Estimated by a model fitted to DFT

Fm-3m Ag (110)/R-3m RbHoSe2 (11-20) interface
functional: ML-r2SCAN+rVV10
remark: this method failed a lab check: work of separation
work of separation per unit area: 0.9 J/m2

Pm-3m SrHg(100) on Cmmm Nb5B6(010)
functional: ML-r2SCAN+rVV10
work of separation per unit area: 2.43 J/m2

R-3 La4Ti3O12 (01-12)/P212121 BaGeO3 (001) interface
functional: ML-r2SCAN+rVV10
work of separation per unit area: 1.12 J/m2

Ccce AuSn4 (110)/F-43m HoNiSb (110) interface
functional: ML-r2SCAN+rVV10
remark: this method failed a lab check: work of separation
work of separation per unit area: 1.5 J/m2

Cmcm Hf3AlN(001) on P4/nmm TaMoN(001)
functional: ML-r2SCAN+rVV10
work of separation per unit area: 2.68 J/m2

film of Ta (110) on Al2SiO5 (101)
functional: ML-r2SCAN+rVV10
remark: this method failed a lab check: a work of adhesion's change between two substrates
interface separation energy: 1.57 J/m2

film of CuZn (110) on MgAl2O4 (001)
functional: ML-r2SCAN+rVV10
remark: this method failed a lab check: a work of adhesion's change between two substrates
interface separation energy: 0.59 J/m2

Fm-3m VH2 (111)/P3121 GeO2 (10-10) interface
functional: ML-r2SCAN+rVV10
remark: this method failed a lab check: work of separation
work of separation per unit area: 2.62 J/m2

I4/mcm Hf2Ge(112) on Pnma SrCaSn(100)
functional: ML-r2SCAN+rVV10
remark: this method failed a lab check: work of separation
work of separation per unit area: 1.91 J/m2

Fm-3m Al (111)/Fd-3m Bi2Ir2O7 (100) interface
functional: ML-r2SCAN+rVV10
work of separation per unit area: 3.13 J/m2

P63/mmc Ti2AlN(0001) on I4/mmm ZrH2(101)
functional: ML-r2SCAN+rVV10
work of separation per unit area: 3.29 J/m2

Pmmn CuTe(001) on Pmmn Ag3Sn(001)
functional: ML-r2SCAN+rVV10
work of separation per unit area: 0.5 J/m2

P4/mmm K2PtCl4 (111)/P-3m1 Nd2O2Se (01-11) interface
functional: ML-r2SCAN+rVV10
work of separation per unit area: 0.66 J/m2

P63/mmc PtSn (10-11)/Fm-3m Fe3Si (100) interface
functional: ML-r2SCAN+rVV10
work of separation per unit area: 3.79 J/m2

P-3m1 La2O2Se (0001)/P-3m1 TiS2 (0001) interface
functional: ML-r2SCAN+rVV10
work of separation per unit area: 0.52 J/m2

film of Cr (110) on Al-terminated Ti2AlN (0001)
functional: ML-r2SCAN+rVV10
remark: this method has passed no lab check, and failed one on pairs that react
interface separation energy: 3.74 J/m2

P213 RhSi(100) on Immm Na2PtO2(001)
functional: ML-r2SCAN+rVV10
remark: this method failed a lab check: work of separation
work of separation per unit area: 0.8 J/m2

Fm-3m ZrC (100)/P21/m Pt6Si5 (001) interface
functional: ML-r2SCAN+rVV10
work of separation per unit area: 2.62 J/m2

Fd-3m YNi2(111) on R-3m PtCoO2(11-20)
functional: ML-r2SCAN+rVV10
work of separation per unit area: 4.19 J/m2

I-4 ZnIn2Se4(100) on R-3 ZnPdF6(01-12)
functional: ML-r2SCAN+rVV10
work of separation per unit area: 0.52 J/m2

I4/mmm Ba4As2O (101)/Fd-3m C (111) interface
functional: ML-r2SCAN+rVV10
work of separation per unit area: 1.6 J/m2

P4/mbm Nb3Si2(110) on I4/mmm Gd2BiO2(101)
functional: ML-r2SCAN+rVV10
work of separation per unit area: 2.31 J/m2

Pbam Ru5Si3 (010)/P4/mmm BaNb4O6 (001) interface
functional: ML-r2SCAN+rVV10
work of separation per unit area: 1.82 J/m2

P63/mmc Mg (10-11)/P4/mmm MnIr (110) interface
functional: ML-r2SCAN+rVV10
work of separation per unit area: 3.06 J/m2